Surrogate-model predictions

estimated r²SCAN+rVV10 run on F-43m InP(100) on C2/m BiSe2(100) finished: W_sep = 1.63 J/m2